Rough figures, taken from calculations and perturbed at random

approximate HSE06 predicts that a H atom at an interstitial site beside Sc on the Hf site in polar orthorhombic HfO2 (Pca21) has a transition level above valence band (+1/0) of 0.35 eV. approximate HSE06 gives B at a site normally held by C directly beside the B-on-C substitution in 3C-SiC a binding energy (positive if they attract) (B_C(0) + B_C(+1) → B_C–B_C(+1)) of 0.92 eV.